Surrogate-model predictions

According to estimated r2SCAN+rVV10, Th(100) (Fm-3m) on a NiSb(0001) (P63/mmc) substrate has a work of interfacial separation of 3.81 J/m^2.
According to estimated r2SCAN+rVV10, BaAg5(11-21) (P6/mmm) on a Nb3Te(100) (Pm-3n) substrate has a work of interfacial separation of 2.15 J/m^2.
According to estimated r2SCAN+rVV10, Fm-3m Pd(111) on Pnma IrGe(001) has a work of interfacial separation of 3.4 J/m^2.
At the estimated r2SCAN+rVV10 level, Im-3m V(100) on Fm-3m ScAs(100) shows a work of interfacial separation of 2.39 J/m^2.
At the estimated r2SCAN+rVV10 level, P63/mmc Be(0001) on Fm-3m HfC(100) shows a work of interfacial separation of 2.08 J/m^2.
According to estimated r2SCAN+rVV10, InTe(111) (Fm-3m) on a Ni3Sn4(001) (C2/m) substrate has a work of interfacial separation of 1.3 J/m^2.
At the estimated r2SCAN+rVV10 level, ReB2(10−10) (rhenium diboride structure) covered by Rh(111) (remark: this method has passed no lab check, and failed one on pairs that react) shows a work of separation (WoS) of 5.2 J/m^2.
At the estimated r2SCAN+rVV10 level, HfRu(111) (Pm-3m) on a CdSe(11-20) (P63mc) substrate (remark: this method failed a lab check: work of separation) shows a work of interfacial separation of 2.14 J/m^2.
At the estimated r2SCAN+rVV10 level, Co(100) (Fm-3m) on a TiO2(101) (I41/amd) substrate (remark: this method failed a lab check: work of separation) shows a work of interfacial separation of 1.52 J/m^2.
According to estimated r2SCAN+rVV10, Co2MnSi(111) (Fm-3m) on a Hf2Si(001) (I4/mcm) substrate has a work of interfacial separation of 4.59 J/m^2.
According to estimated r2SCAN+rVV10, Mo2C(101) (Pbcn) on a GeTe(111) (Fm-3m) substrate (remark: this method failed a lab check: work of separation) has a work of interfacial separation of 2.4 J/m^2.
According to estimated r2SCAN+rVV10, K(100) (Im-3m) on a ZnS(10-10) (P63mc) [4H polytype] substrate (remark: this method failed a lab check: work of separation) has a work of interfacial separation of 0.63 J/m^2.